Estimates, from a fitted model

Each compound, then its ML-estimated band-gap energy [eV]
Cd₄Cs₃Mg₂Se₁₂Y₃: 2.49
InAs₀.₂₆P₀.₇₄: 1.13
SiH₆CoF₄N₃: 3.99
MgAl3In3S10: 2.90
NaTlSnS3: 2.12
Ge₃Sb₄S₁₂: 2.02
NaGeBO₄: 5.44
Cs2Sn2Hg3S8: 2.60
Cs₁.₉₆Rb₀.₀₄S: 3.27
Cd2TeSe: 1.44
CaIr4In2Ge4 (I-42m): 0.26
AsOsSe: 0.99
HgAl₂Te₄: 1.79
CoPbO₂I: 2.21
Na₃AsSeS₃: 2.59
LiTl3VS4: 1.78
AgBiS0.48Se1.52: 0.56
InTl₄Se₈: 1.26
RbCrS2: 1.81
Ir₂BiNbO₈: 1.08
Rb₂HgC₄N₃.₆As₀.₄: 5.98
GeSe₁.₆O₀.₄: 2.36
Sm₀.₁Bi₀.₉B₃O₆: 4.37
Rb2PdBr4: 1.78
Mg₃Te₂O₇: 4.27
GeO₀.₃Se₁.₇ (C2/c): 2.25
Xe0.95Ti0.05: 7.33
Cu₂.₇₃Zn₀.₂₇O₄: 1.06
GdKSiS₄: 3.72
W₀.₇Mo₀.₃NiO₄: 2.35
Co₀.₈Zn₀.₂Te₁.₈₈: 0.33
AlLiSi₁₄ (Imma): 0.93